1. U2PdC2 (#139): ML-r2SCAN (remark: without LO-TO splitting) highest zone-center phonon 618 cm-1